Neural-network predictions for real and hypothetical materials (not calculations):

[ML-r2SCAN] monoclinic K2NaRuF6 in No. 14: mean electron effective mass = 30 electron masses
[ML-HSE06] orthorhombic RbSiH5 in No. 46: predicted band gap = 3.6 eV